## Ba(110) on AlPO4(10−12) (berlinite structure)
ML-r2SCAN+rVV10 results
remark: this method failed a lab check
interfacial work of separation: 1.2 J m⁻²

## In(101)–ZnTiO₃(10−14) (ilmenite type) interface
ML-r2SCAN+rVV10 results
remark: this method failed a lab check
interfacial work of separation: 0.6 J m⁻²